Neural-network predictions for real and hypothetical materials (not calculations)

[ML-DFT-r2SCAN] Bi2Nb2O7 [Fd-3m]: G = 64 GPa
[ML-DFT-r2SCAN] LuScSe2 [Fd-3m]: G = 40.5 GPa